Crystal, Method, Remark, n-type SBH [eV]
β-Ga2O3 (001) covered by Tm, ML-r2SCAN with HSE06 band edges, this method failed a lab check; 4f levels left out, -0.1
K on 6H-SiC(000-1), ML-r2SCAN with HSE06 band edges, this method failed a lab check, 2.9
"Si (111) covered by V2B3, with interfacial Au", ML-r2SCAN with HSE06 band edges, this method failed a lab check, 0.6
3C-SiC (001) covered by NiAl, ML-r2SCAN with HSE06 band edges, this method failed a lab check, 0.6
6H-SiC (000-1) covered by Ta2AlC, ML-r2SCAN with HSE06 band edges, this method failed a lab check, 0.1
"YS on Si(001), with segregated Cl", ML-r2SCAN with HSE06 band edges, this method failed a lab check, 0.6
6H-SiC (000-1) covered by IrO2, ML-r2SCAN with HSE06 band edges, this method failed a lab check, 1.8
O-terminated diamond (001) covered by NbNi3, ML-r2SCAN with HSE06 band edges, this method failed a lab check, 3.3
Ir on diamond(111), ML-r2SCAN with HSE06 band edges, this method failed a lab check, 4.5
AlN (000-1) covered by Hf3Si2, ML-r2SCAN with HSE06 band edges, this method failed a lab check, 2.4
PdSn on 6H-SiC(000-1), ML-r2SCAN with HSE06 band edges, this method failed a lab check, 1.2
Nb3Ga2 on InP(001), ML-r2SCAN with HSE06 band edges, this method failed a lab check, 0.4